Surrogate-model predictions

Task: estimate the estimated r2SCAN+rVV10 result for HoHg (111) (Pm3̄m) on top of In (101) (I4/mmm).
Answer: work of separation (WoS) 2 J/m^2

Task: estimate the estimated r2SCAN+rVV10 result for Li (111) (Im3̄m) on top of Na₃P (101̄0) (P6₃/mmc) (remark: this method failed a lab check: work of separation).
Answer: work of separation (WoS) 0.8 J/m^2

Task: estimate the estimated r2SCAN+rVV10 result for HoAs (100) (Fm3̄m) on top of HfB₁₂ (100) (Fm3̄m).
Answer: work of separation (WoS) 2 J/m^2

Task: estimate the estimated r2SCAN+rVV10 result for Zn (0001) (P6₃/mmc) on top of Ge (110) (Fd3̄m) (remark: this method failed a lab check: work of separation).
Answer: work of separation (WoS) 1.3 J/m^2